Estimated by a model fitted to DFT

We ran ML-predicted r²SCAN+rVV10 on Ni3Se2(10-11) [R32]/LaPb3(110) [Pm-3m] and found that its work of separation is 1.3 J/m².